A fitted model's guesses.

ML-r2SCAN+U gives Na2ZnPtO4 (P2/c) (at 300 K) an isotopically pure lattice thermal conductivity of 7 W/(m K).
ML-DFT-r2SCAN predicts that monoclinic Bi₂SrSi₂O₈ (C2/c) (at 300 K) has an isotopically pure lattice thermal conductivity of 1.2 W/(m K).
ML-DFT-r2SCAN gives tetragonal PtSnK₂Rb₂C₄ (P4₁2₁2) (temperature: 300) a Tr(κ_L)/3 of the isotopically pure material at 300 K (BTE, r2SCAN functional) of 1.3 W/(m K).
ML-DFT-r2SCAN gives Be3SiO5 (I-4) (at 300 K) an isotopically pure lattice thermal conductivity of 84 W/(m K).
ML-DFT-r2SCAN predicts that InGeSbO6 (P321) (at 300 K) has an isotopically pure lattice thermal conductivity of 12 W/(m K).
ML-DFT-r2SCAN gives ZrSn3O8 (Pbcn) (at 300 K) an isotopically pure lattice thermal conductivity of 22 W/(m K).
ML-DFT-r2SCAN gives LiV4Cr3S10 (P21/m) (at 300 K) an isotopically pure lattice thermal conductivity of 5 W/(m K).
ML-DFT-r2SCAN predicts that hexagonal GaWO₆H₃ (P6₃) (temperature: 300) has a Tr(κ_L)/3 of the isotopically pure material at 300 K (BTE, r2SCAN functional) of 3 W/(m K).